Source of all values: a machine-learned model estimating the named method's output, not calculations or measurements. Some random noise has been added.

As for interstitial H at an interface site in the Er (hcp)/Si(110) stack (remark: an idealized interface), the segregation energy per dopant atom with surrogate r2SCAN comes out at -2.7 eV.
In the surrogate HSE06 description of the 1NN complex of substitutional F on the Ge site with Ti occupying one Ge site in germanium, the binding energy (neutral pair relative to its separate neutral parts, positive if bound) is 2.2 eV.
With exchange and correlation described by surrogate r2SCAN+rVV10, the relaxed separation energy per unit area for the Zn(0001)-on-rutile-type TiO2(110) interface carrying F at an areal density of 6.5 nm^-2 (remark: this method failed a lab check: a work of adhesion's change between two substrates) is about 1.30 J/m².
For a defect pair in θ-Al2O3 with one Sb atom in place of a host O atom next to a single B interstitial, the defect-pair binding energy (all species neutral, positive for attraction) expected from surrogate HSE06 is 3.4 eV.
In surrogate HSE06, the binding energy associated with the first-neighbour pair formed by the Mg_N substitutional defect and Sr substituting for N in orthorhombic Si2N2O (remark: all defects neutral) is 1.4 eV.
For reference, the surrogate r2SCAN+rVV10 work of separation for TiN(001) on RuSi(110) (caesium chloride structure) with C at an areal density of 8.4 nm^-2 where the two meet (remark: this method has passed no lab check, and failed one on pairs that react) is 2.43 J/m2.
If surrogate HSE06 is used for a complex of substitutional Se on the O site and the Mn_i defect at nearest-neighbour separation in HfO2 (P21/c) (remark: all defects neutral), the resulting defect-defect binding energy is -0.4 eV.
Q: What is the surrogate r2SCAN interface segregation energy (referenced to the dopant inside the semiconductor, negative if the best interface site attracts it) for an extra F atom between lattice sites at an interface site in the ZrB12/Si(110) stack (remark: an idealized interface)? A: -1.06 eV.
